Learned estimates of DFT results for real and hypothetical materials:

formula  space group  case  theory  remark  result
rhombohedral Li$_6$Nb$_2$Cu$_3$Si$_{35}$Mo$_{14}$  R$\bar{3}$m  -  ML-r2SCAN meta-GGA  -  predicted E$_g$ 0.00 eV
orthorhombic Ba$_2$La(CO$_3$)$_2$F$_3$  Pbcn  missing O atom  ML-DD-RSH-CAM  further charges may be stable  trap level E$_t$ − E$_v$ (0/−) 8.16 eV
CuGaGeS4  I-4  (100) surface, from the bulk band edges  ML-HSE06 hybrid DFT  -  ionization energy 6.93 eV
triclinic C$_4$H$_7$N$_3$O$_5$S  P$\bar{1}$  -  ML-r2SCAN+rVV10, averaged at 300 K  -  avg. m$_h$* 9.7 m0
ScPt$_3$ contact to Si(111), with segregated Er  -  -  ML-r2SCAN with HSE06 band edges  this method failed a lab check; 4f levels left out  Schottky barrier height for electrons 0.56 eV
monoclinic Ca$_7$Ga$_4$SiAs$_{10}$  C2/c  -  ML-r2SCAN+rVV10  -  Tr(κ$_L$)/3 of the isotopically pure material at 300 K (BTE, r2SCAN functional) 1.22 W m-1 K-1
amorphous As45Sb23Te26Se6  -  -  ML-r2SCAN with HSE06's shift  a learned potential made the glass; this method failed a lab check  predicted E$_{Tauc}$ 0.58 eV
orthorhombic strontium magnesium fluoride (SrMg$_2$F$_6$)  Pmn2$_1$  -  ML-r2SCAN+U  -  G-modulus 38.9 GPa
tetragonal Y-Nb-Ga compound YNb$_2$Ga$_2$  I4/mmm  -  ML-r2SCAN meta-GGA  -  E$_f$ -0.43 eV/atom
trigonal Mo-Cu-Ga compound Mo$_2$Cu$_3$Ga$_8$  P$\bar{3}$m1  -  ML-r2SCAN meta-GGA  -  B$_0$ 122 GPa
trigonal strontium palladium bismuth arsenide (Sr$_2$Pd$_4$BiAs$_3$)  P$\bar{3}$m1  -  ML-r2SCAN meta-GGA  -  plasma energy 4.23 eV
BaTi deposited on amorphous SiO$_2$  -  -  ML-r2SCAN meta-GGA  a learned potential made the glass  work per unit area to separate the interface without relaxation 2.69 J/m^2